At the ML-hybrid DFT (HSE06) level, V7S2N6 (space group P21212) shows an estimated band gap of 0.05 eV.
At the ML-DFT (r2SCAN) level, a (100)-oriented half-Heusler ZrPtSn surface (from the bulk band edges) shows an ionization energy of 4.68 eV.
At the ML-DFT (r2SCAN) level, Mn3Nb18Al2In (space group Pm-3) shows a shear modulus of 78 GPa.
At the ML-r2SCAN+rVV10 level, Ni(111) on V2C(110) (ζ-Fe2N structure) (remark: this method failed a lab check) shows a work of separation of 4.38 J m⁻².
At the ML-DD-RSH-CAM level, Nb on Zr's site in Ba2ZrTiO6 (space group Fm-3m) (remark: further charges may be stable) shows an E(+/0) - E_VBM of 4.06 eV.
According to ML-DFT (r2SCAN), Li2ZrO3 (space group C2/m) has a formation energy per atom of -2.96 eV per atom.
At the ML-DFT (r2SCAN) level, a (100)-oriented Hg3V2O6 surface (space group P21/c) shows a specific surface energy of 0.26 J m⁻².
According to ML-hybrid DFT (HSE06), an oxygen vacancy defect in CrO3 (space group Ama2) (remark: further charges may be stable) has an E(+/0) - E_VBM of 2.26 eV.
According to ML-DFT (r2SCAN), NiPd3Au2 (space group P4bm) has a Drude plasma frequency of 5.59 eV.
According to ML-r2SCAN+rVV10, amorphous Zn52Ag22Sn18Si8 oxide (remark: a learned potential made the glass) has a formation energy of -1.59 eV per atom.
According to ML-r2SCAN with HSE06's shift, glassy (Ta2O5)0.79(Al2O3)0.21 (remark: a learned potential made the glass; this method failed a lab check) has an estimated Tauc optical gap of 4.75 eV.
At the ML-DFT (PBEsol) level, a (10-14)-oriented V9Ga3Co4 surface (space group R-3m) shows a specific surface energy of 2.79 J m⁻².